PbHfO3–KTa0.75Nb0.25O3 heterointerface, coherently strained to (001)-oriented SrZr0.75Ge0.25O3 | an ML model of a dielectric-dependent hybrid+SOC (remark: this method failed a lab check) | CBO (second layer relative to the first layer): -0.68 eV
Ba0.5Pb0.5HfO3–SrSnO3 heterointerface, coherently strained to (001)-oriented LaYO3 | an ML model of a dielectric-dependent hybrid+SOC (remark: this method failed a lab check) | CBO (second layer relative to the first layer): -1.46 eV
PbHfO3–BaTi0.75Sn0.25O3 heterointerface, coherently strained to (001)-oriented KTaO3 | an ML model of a dielectric-dependent hybrid+SOC (remark: this method failed a lab check) | CBO (second layer relative to the first layer): -0.31 eV
β-AlGaO3–β-Al0.25In0.5Ga1.25O3 heterointerface, coherently strained to (010)-oriented β-AlGaO3 | an ML model of a dielectric-dependent hybrid+SOC (remark: this method failed a lab check) | CBO (second layer relative to the first layer): -1.55 eV